Estimated by a model fitted to DFT

- C-type Y2O3, complex formed by a Fe interstitial defect and a vanadium interstitial defect: ML-estimated HSE06 hybrid DFT E_b for Fe_i (q = 0) + vanadium_i (q = 0) → (Fe_i-vanadium_i) (q = 0) (positive means attraction) 0.47 eV